Neural-network predictions for known or invented materials.

With ML-r²SCAN+rVV10 with HSE06 band edges, we obtain for monolayer PbI2 on Ir(111) (remark: this method failed a lab check) an n-SBH of 0.38 eV.
Calculations on 1L-MoSi2N4/Al (110) with ML-r²SCAN+rVV10 with HSE06 band edges (remark: this method failed a lab check) yield an n-SBH of 0.23 eV.
With ML-r²SCAN+rVV10 with HSE06 band edges, we obtain for monolayer WSSe (Se side down) on Os(0001) (remark: this method failed a lab check) an n-SBH of 0.96 eV.
Calculations on 1L-antimonene/W (110) with ML-r²SCAN+rVV10 with HSE06 band edges (remark: this method failed a lab check) yield an n-SBH of 0.88 eV.
With ML-r²SCAN+rVV10 with HSE06 band edges, we obtain for 1L-GaS/ZrC (100) (remark: this method failed a lab check) an n-SBH of 0.35 eV.
Calculations on 1L-MoS2/Ti3C2Cl2 with ML-r²SCAN+rVV10 with HSE06 band edges (remark: this method failed a lab check) yield an n-SBH of 0.47 eV.
With ML-r²SCAN+rVV10 with HSE06 band edges, we obtain for 1L-ZrSe2/Pt3Sn (111) (remark: this method failed a lab check) an n-SBH of 0.33 eV.
With ML-r²SCAN+rVV10 with HSE06 band edges, we obtain for 1L-BiOI/Fe (110) (remark: this method failed a lab check) an n-SBH of -0.60 eV.
Calculations on 1L-PtTe2/Sn (100) with ML-r²SCAN+rVV10 with HSE06 band edges (remark: this method failed a lab check) yield an n-SBH of 0.68 eV.
With ML-r²SCAN+rVV10 with HSE06 band edges, we obtain for 1L-HfSe2/Pt3Sn (111) (remark: this method failed a lab check) an n-SBH of 0.32 eV.
Calculations on 1L-PtS2/Os (10-10) with ML-r²SCAN+rVV10 with HSE06 band edges (remark: this method failed a lab check) yield an n-SBH of 1.52 eV.
With ML-r²SCAN+rVV10 with HSE06 band edges, we obtain for 1L-ZrS3/HfSiS (remark: this method failed a lab check) an n-SBH of 0.19 eV.
Calculations on 1L-arsenene/AuIn2 (111) with ML-r²SCAN+rVV10 with HSE06 band edges (remark: this method failed a lab check) yield an n-SBH of 0.66 eV.
Calculations on 1L-h-BN/Hf (10-10) with ML-r²SCAN+rVV10 with HSE06 band edges (remark: this method failed a lab check) yield an n-SBH of 1.85 eV.
Calculations on 1L-MoSi2N4/Sc (0001) with ML-r²SCAN+rVV10 with HSE06 band edges (remark: this method failed a lab check) yield an n-SBH of -0.17 eV.
With ML-r²SCAN+rVV10 with HSE06 band edges, we obtain for monolayer α-In2Se3 (octahedral In down) on NbS2 (remark: this method failed a lab check) an n-SBH of 0.71 eV.
Calculations on 1L-MoS2/NbS2 with ML-r²SCAN+rVV10 with HSE06 band edges (remark: this method failed a lab check) yield an n-SBH of 1.74 eV.
With ML-r²SCAN+rVV10 with HSE06 band edges, we obtain for 1L-Bi2Se3/RhTe2 (remark: this method failed a lab check) an n-SBH of -0.38 eV.
Calculations on 1L-GaTe/Cr (110) with ML-r²SCAN+rVV10 with HSE06 band edges (remark: this method failed a lab check) yield an n-SBH of 0.63 eV.
Calculations on monolayer WS2 on NiSi2(111) with ML-r²SCAN+rVV10 with HSE06 band edges (remark: this method failed a lab check) yield an n-SBH of 0.75 eV.
Calculations on monolayer h-BN on V(100) with ML-r²SCAN+rVV10 with HSE06 band edges (remark: this method failed a lab check) yield an n-SBH of 1.99 eV.
Calculations on monolayer antimonene on Co(10-10) with ML-r²SCAN+rVV10 with HSE06 band edges (remark: this method failed a lab check) yield an n-SBH of 0.90 eV.
Calculations on monolayer GaSe on PdBi2 with ML-r²SCAN+rVV10 with HSE06 band edges (remark: this method failed a lab check) yield an n-SBH of 0.51 eV.
Calculations on 1L-GaS/HfTe2 with ML-r²SCAN+rVV10 with HSE06 band edges (remark: this method failed a lab check) yield an n-SBH of 1.27 eV.